# Estimates from a network trained on simulations for real and hypothetical materials

According to ML-r2SCAN+rVV10, TlInPo2 in I4/mcm has a vibrational Helmholtz free energy at 100 K of -3 meV atom⁻¹. At the ML-r2SCAN+rVV10 level, BaFe$_{2}$S$_{3}$ in Pm shows a vibrational Helmholtz free energy at 100 K of 31 meV atom⁻¹. According to ML-r²SCAN, C$_{8}$H$_{8}$INO in C2/c has a vibrational Helmholtz free energy at 100 K of 203 meV atom⁻¹. At the ML-r²SCAN level, AgCrHfS4 in Imma shows a vibrational Helmholtz free energy at 100 K of 34 meV atom⁻¹. At the ML-r²SCAN level, LiAg$_{3}$Os$_{2}$O$_{6}$ in C2/m shows a vibrational Helmholtz free energy at 100 K of 55 meV atom⁻¹. According to ML-r²SCAN, Y$_{2}$OsO$_{6}$ in P2$_{1}$/c has a vibrational Helmholtz free energy at 100 K of 63 meV atom⁻¹. At the ML-r²SCAN level, cubic trimagnesium diphosphide shows a vibrational Helmholtz free energy at 100 K of 44 meV atom⁻¹. At the ML-r²SCAN level, Y$_{2}$Ge$_{3}$W$_{2}$N$_{10}$ in Ama2 shows a vibrational Helmholtz free energy at 100 K of 75 meV atom⁻¹. According to ML-r2SCAN+rVV10, HfSn$_{9}$Pd$_{2}$Se$_{6}$O$_{4}$ in C2/c has a vibrational Helmholtz free energy at 100 K of 25 meV atom⁻¹. At the ML-r²SCAN level, TiCrSnO$_{6}$ in P4$_{2}$nm shows a vibrational Helmholtz free energy at 100 K of 71 meV atom⁻¹. At the ML-r2SCAN+U level, Sr2CoSi2O7 in P-421m shows a vibrational Helmholtz free energy at 100 K of 75 meV atom⁻¹. At the ML-r²SCAN level, holmium sesquiselenide in Im$\bar{3}$m shows a vibrational Helmholtz free energy at 100 K of 16 meV atom⁻¹.